Estimates for ideal, clean interfaces

## R-3m MoB2(10-14) on P63mc MoN(10-11)
estimated r2SCAN+rVV10 results
interfacial work of separation: 3.84 J/m2